# Estimates from a network trained on simulations for possibly hypothetical materials

With ML-r2SCAN+rVV10, we obtain for W26S53 (P2_1/m) a hole mass of 1.1 m_e.
Calculations on the neutral oxygen vacancy (VO) in Li5Fe3O8 (Cmc2_1) (O-rich) with ML-r2SCAN+U yield a formation energy of 1.6 eV.
Calculations on amorphous Ti76Ba24 oxide with ML-r2SCAN+rVV10 (remark: a learned potential made the glass) yield a formation energy of -3.4 eV/atom.
Calculations on Pb2CeMnO6 (C2/m) (at 300 K) with ML-r2SCAN+U yield an isotopically pure lattice thermal conductivity of 1.6 W/(m K).